ML-r²SCAN predicts that ErFe8Al4 [I4/mmm] has a density of states at the Fermi energy including spin-orbit interaction of 0.576 per eV per atom.